Surrogate-model predictions

With estimated HSE06, we obtain for the scandium-chromium pair (Sc_Ga–Cr_i) in beta-gallium oxide (remark: shallow levels aren't counted) a transition level above valence band (+3/+2) of 1.34 eV.
With ML-predicted HSE06, we obtain for the arsenic-copper pair (As_C–Cu_i) in cubic carbon [Fd-3m, no. 227] (remark: shallow levels aren't counted) a transition level above valence band (+1/0) of 2.68 eV.
Calculations on As on O's site next to C on Si's site in α-quartz SiO2 [P3221] with ML-HSE06 (remark: shallow levels aren't counted) yield a transition level above valence band (+1/0) of 3.37 eV.
Calculations on Sr on Hf's site next to interstitial Fe in monoclinic HfO2 [P21/c] with ML-predicted HSE06 (remark: shallow levels aren't counted) yield a transition level above valence band (+2/+1) of 1.18 eV.
Calculations on the germanium-oxygen pair (Ge_Hf–O_i) in monoclinic ordered Hf0.5Zr0.5O2 [Pc, no. 7] (an ordered alloy) with ML-predicted HSE06 (remark: shallow levels aren't counted) yield a transition level above valence band (+2/0) of 1.03 eV.
Calculations on the gallium-vacancy pair (Ga_La–Vac_O) in hexagonal lanthanum oxide [P-3m1, no. 164] with ML-estimated HSE06 (remark: shallow levels aren't counted) yield a transition level above valence band (-1/-2) of 4.47 eV.
With ML-HSE06, we obtain for the silicon-cobalt pair (Si_Ga–Co_i) in gallium arsenide (remark: shallow levels aren't counted) a transition level above valence band (+2/0) of 1.26 eV.
With estimated HSE06, we obtain for the chlorine-oxygen pair (Cl_O–O_i) in α-alumina [R-3c, no. 167] (remark: shallow levels aren't counted) a transition level above valence band (+3/+2) of 0.15 eV.
With estimated HSE06, we obtain for the aluminum-iron pair (Al_Ga–Fe_i) in gallium nitride (remark: shallow levels aren't counted) a transition level above valence band (+2/+1) of 0.9 eV.
Calculations on the arsenic-hydrogen pair (As_O–H_i) in antiferrodistortive strontium titanate with surrogate HSE06 (remark: shallow levels aren't counted) yield a transition level above valence band (+2/0) of 1.98 eV.
Calculations on As on Al's site next to interstitial Al in wurtzite AlN [P63mc] with ML-HSE06 (remark: shallow levels aren't counted) yield a transition level above valence band (0/-1) of 4.64 eV.
With estimated HSE06, we obtain for the beryllium-scandium pair (Be_C–Sc_Si) in 4H-silicon carbide (remark: shallow levels aren't counted) a transition level above valence band (+3/+2) of 0.01 eV.
With surrogate HSE06, we obtain for Au on Si's site next to interstitial K in diamond cubic Si [Fd-3m] (remark: shallow levels aren't counted) a transition level above valence band (+1/0) of 0.27 eV.
Calculations on the niobium-sulfur pair (Nb_Zn–S_O) in zinc oxide with ML-predicted HSE06 (remark: shallow levels aren't counted) yield a transition level above valence band (+2/+1) of 1.95 eV.